Formula & Space group & Case & Method & Remark & Result \\
\hline
Si0.0625Ge0.9375/Si on In0.3125Ga0.6875As(110) & - & - & ML-HSE06 with spin–orbit coupling & this method failed a lab check & conduction band discontinuity ΔE$_{c}$ (positive if higher in Si) -0.20 eV \\
yttrium aluminum sulfide (YAlS$_{3}$) & C2/c & Al vacancy hopping, ion charge: 2, path: the easiest & ML-HSE06 on a learned potential's paths & - & activation barrier for hopping 1.05 eV \\
Lu$_{3}$SbO$_{7}$ & P$\bar{1}$ & - & ML-r²SCAN & - & modulus of rigidity 92 GPa \\
β-(Al$_{0.625}$Ga$_{0.375}$)$_{2}$O$_{3}$/β-(Al$_{0.25}$Ga$_{0.75}$)$_{2}$O$_{3}$ heterojunction, strained to β-Al$_{0.25}$Ga$_{1.75}$O$_{3}$ ($\bar{2}$01) & - & - & an ML model of a dielectric-dependent hybrid with spin–orbit coupling & this method failed a lab check & valence band discontinuity ΔE$_{v}$ (positive if higher in β-Al$_{1.25}$Ga$_{0.75}$O$_{3}$) -0.24 eV \\
barium strontium calcium telluride (Ba$_{3}$SrCa$_{2}$Te$_{6}$) & C2/m & (100) slab, from the bulk band edges & ML-r2SCAN+rVV10 & - & ionization potential 4.60 eV \\
P4/mbm Nb3Si2(110) on Pm-3m Rb3AuO(110) & - & - & ML-r2SCAN+rVV10 with HSE06 band edges & this method failed a lab check & n-type Schottky barrier -0.03 eV \\
lithium lutetium copper bromide (Li$_{2}$LuCuBr$_{7}$) & C2/m & - & ML-r²SCAN & - & effective mass of a hole (m*$_{h}$) 3.17 m_0 \\
strontium titanium cobalt oxide (SrTi$_{12}$CoO$_{24}$) & C222$_{1}$ & - & ML-r²SCAN & - & effective mass of a hole (m*$_{h}$) 23.5 m_0 \\
francium yttrium indium selenide (Fr$_{3}$YIn$_{2}$Se$_{6}$) & C2/m & - & ML-r2SCAN+rVV10 & - & effective mass of a hole (m*$_{h}$) 1.09 m_0 \\
La$_{2}$SiO$_{5}$(010) covered by CaHI(001) & - & - & ML-r2SCAN+rVV10 & this method failed a lab check & separation work 0.28 J/m² \\
β-Al$_{0.75}$In$_{0.25}$GaO$_{3}$/β-(Al$_{0.25}$Ga$_{0.75}$)$_{2}$O$_{3}$ heterojunction, strained to β-AlGaO$_{3}$ ($\bar{2}$01) & - & - & an ML model of a dielectric-dependent hybrid with spin–orbit coupling & this method failed a lab check & valence band discontinuity ΔE$_{v}$ (positive if higher in β-Al$_{0.75}$In$_{0.25}$GaO$_{3}$) 0.15 eV \\
amorphous B52Mo48 oxide & - & - & ML-r2SCAN with HSE06's shift & a learned potential made the glass; this method failed a lab check & predicted Tauc band gap 4.15 eV \\
LaAlO$_{3}$/NaNbO$_{3}$ heterojunction, strained to LaAlO$_{3}$ (001) & - & - & an ML model of a dielectric-dependent hybrid with spin–orbit coupling & this method failed a lab check & valence band discontinuity ΔE$_{v}$ (positive if higher in LaAlO$_{3}$) 0.05 eV \\
HfRu on amorphous ZrO2 & - & - & ML-r²SCAN & a learned potential made the glass & rigid work of separation 3.68 J/m² \\
aluminum vanadium nitride (Al$_{2}$V$_{3}$N$_{8}$) & C2/m & V–Al exchange defect, charge: 0 & ML-r2SCAN+U & - & close anti-site pair energy 0.54 eV \\
thallium sodium manganese fluoride (Tl$_{2}$NaMnF$_{6}$) & I4/mmm & - & ML-r2SCAN+U & without LO-TO splitting & maximum zone-center phonon frequency (no LO-TO splitting) 547 1/cm \\
sodium dipotassium citrate(011) surface & P$\bar{1}$ & from the bulk band edges & ML-r²SCAN & - & ionization potential 5.53 eV \\
intermetallic LiTa$_{3}$Mn$_{4}$(213) surface & I4$_{1}$/amd & - & ML-r²SCAN & - & specific surface energy 2.03 J/m² \\
Ag2ZnSiS4 & I-4 & (110) surface, from the bulk band edges & ML-HSE06 & - & ionization potential 6.78 eV \\
tungsten iron boride (WFe$_{2}$B$_{3}$) & Cmcm & neutral missing W atom (VW), W-rich & ML-r²SCAN & - & formation energy 1.67 eV \\
amorphous Hf$_{0.49}$W$_{0.36}$B$_{0.1}$Al$_{0.05}$O$_{2.29}$ & - & - & ML-r2SCAN with HSE06's shift & a learned potential made the glass; this method failed a lab check & predicted Tauc band gap 4.24 eV \\
SnS2 & I-42d & N on S's site & ML-HSE06 & further charges may be stable & acceptor level (−1/0) above E$_{v}$ 1.39 eV \\
CaHf(AsO$_{4}$)$_{2}$(20$\bar{1}$) surface & C2/m & - & ML-r2SCAN+rVV10 & - & specific surface energy 0.77 J/m² \\
Sn$_{3}$Sb$_{2}$Te$_{3}$ & Pmn2$_{1}$ & - & ML-r2SCAN+rVV10 & - & formation energy from the elements -0.15 eV per atom \\
potassium aluminum oxide (K$_{5}$AlO$_{4}$) & P2$_{1}$/c & - & ML-r2SCAN, quasi-harmonic to first order & - & r²SCAN orientation-averaged coefficient of linear thermal expansion at 300 K 21.7 ppm/°C \\
C$_{10}$H$_{8}$N$_{2}$O & P$\bar{1}$ & neutral missing C atom (VC), C-rich & ML-r²SCAN & - & formation energy 0.29 eV \\
zirconium palladium silicide (ZrPd$_{2}$Si$_{2}$) & I4/mmm & (112) slab & ML-r²SCAN & - & work function φ 4.63 eV \\
tin niobium oxide (SnNbO$_{4}$) & P2$_{1}$/c & - & ML-HSE06 & - & formation energy from the elements -2.19 eV per atom \\
β-(Al$_{0.25}$Ga$_{0.75}$)$_{2}$O$_{3}$/β-(Al$_{0.625}$Ga$_{0.375}$)$_{2}$O$_{3}$ heterojunction, strained to β-Al$_{0.75}$In$_{0.25}$GaO$_{3}$ ($\bar{2}$01) & - & - & an ML model of a dielectric-dependent hybrid with spin–orbit coupling & this method failed a lab check & conduction band discontinuity ΔE$_{c}$ (positive if higher in β-Al$_{1.25}$Ga$_{0.75}$O$_{3}$) 0.69 eV \\
rubidium manganese sulfide (Rb$_{3}$Mn$_{2}$S$_{4}$) & C2/c & - & ML-r2SCAN+rVV10 & - & formation energy from the elements -1.25 eV per atom \\
CsLaC₂S₄O₂ & Cm & - & ML-r²SCAN & - & clamped-ion permittivity ε$_{∞}$ computed with the r2SCAN functional 3.46 \\
Pb(111) coating on brookite-structured TiO$_{2}$(110) & - & - & ML-r2SCAN+rVV10 with HSE06 band edges & - & n-type Schottky barrier 0.43 eV \\